# Values estimated by a neural network for materials that may not exist (not calculations)

GaTeSe (Pnma, #62) by ML-r2SCAN+rVV10 => compression modulus 24.2 GPa
BaZr2Bi2 (P4/mbm, #127) by ML-PBEsol => compression modulus 61 GPa
InSe3 (Cmcm, #63) by ML-r2SCAN+rVV10 => compression modulus 38.4 GPa
Y2PtAl6Ge4 (R-3m, #166) by ML-r²SCAN => compression modulus 90 GPa
Sc4Ru3Al (R-3m, #166) by ML-r²SCAN => compression modulus 135 GPa
Ag3CrF7 (Cm, #8) by ML-r2SCAN+U => compression modulus 60 GPa
La2InH2 (I4/mmm) by ML-r²SCAN => compression modulus 51.9 GPa
Cs2Bi2NpS6 (C2/m, #12) by ML-r2SCAN+rVV10 => compression modulus 31.8 GPa
Sr4Zn9Ga2Au (P4mm, #99) by ML-r²SCAN => compression modulus 49.9 GPa
ScIrRh6 (Im-3, #204) by ML-r²SCAN => compression modulus 252 GPa
Sr2N (R-3m) by ML-r2SCAN+rVV10 => compression modulus 28.4 GPa
Ta2PdS6 (C2/m, #12) by ML-r²SCAN => compression modulus 37.6 GPa
Ac2Ge2O7 (P2_1/c, #14) by ML-r2SCAN+rVV10 => compression modulus 87 GPa
YIrIn2 (Immm) by ML-r²SCAN => compression modulus 100 GPa
Pd2CuPO4 (P1, #1) by ML-r2SCAN+rVV10 => compression modulus 100 GPa
CaNi2MoP4O14 (P-1) by ML-r²SCAN => compression modulus 95 GPa